Estimates, from a fitted model

For each compound: ML-estimated band gap [eV]; ML-estimated Debye temperature [K]; ML-estimated ΔH_f [eV/atom]
Hf0.005Au1.995O3: 1.72 270 -0.05
Mg<sub>2</sub>TeS: 3.62 250 -1.37
Tb<sub>0.2</sub>Sm<sub>0.8</sub>V<sub>2</sub>BiO<sub>8</sub>: 2.65 340 -2.55
Ta<sub>0.7</sub>Hf<sub>0.3</sub>N<sub>0.5</sub>O<sub>1.5</sub>: 2.29 460 -2.79
YPSe<sub>4</sub> (P-1, #2): 1.90 200 -0.98
Gd<sub>3.69</sub>Sc<sub>0.31</sub>S<sub>6</sub>: 2.25 290 -2.31
NbCu<sub>3</sub>Se<sub>0.22</sub>S<sub>3.78</sub>: 2.53 290 -0.71
Fe<sub>0.98</sub>Ga<sub>0.02</sub>I<sub>2</sub>: 4.58 140 -0.41
Ce<sub>0.06</sub>La<sub>1.94</sub>ZrS<sub>5</sub>: 1.95 310 -2.25
Hg<sub>3</sub>Bi<sub>2</sub>(SeCl<sub>4</sub>)<sub>2</sub>: 3.09 130 -0.80
ZnIn1.92Ga0.08S4 (P63mc): 2.90 260 -0.79
Mg0.5Sr0.5B2C2: 1.47 750 -0.30
Ba4SiGa4Se12 (P-421c): 2.61 200 -1.42
Cs<sub>1.93</sub>K<sub>0.07</sub>AgBiBr<sub>6</sub>: 2.14 140 -1.26
BaPrCu<sub>0.85</sub>Ag<sub>0.15</sub>S<sub>3</sub>: 2.18 260 -1.91
K8SnN4: 0.98 250 -0.14